These calculated values have been blurred a little, so none is exact

{"compound": "HfO2", "space_group": "Pca21", "system": "substitutional F on the O site adjacent to an empty O lattice site", "method": "approximate HSE06", "energy gain upon F_O(+1) + v_O(-2) → F_O–v_O(-1) [eV]": 0.02}